compound & symmetry & functional & remark & result \\
\hline
zirconium nickel indium antimonide Zr$_{2}$Ni$_{2}$InSb & Pm & ML-DFT (r2SCAN) & - & static permittivity 26 \\
amorphous As82Sc18 oxide & - & ML-DFT (r2SCAN) & a learned potential made the glass & predicted gap with tail states 3.4 eV \\
calcium tin telluride CaSn$_{4}$Te$_{5}$ & R-3m & ML-hybrid DFT (HSE06) & - & predicted band gap 0.6 eV \\
MgInAsSe & R3m & ML-DFT (r2SCAN) & - & electronic permittivity by r2SCAN 7.3 \\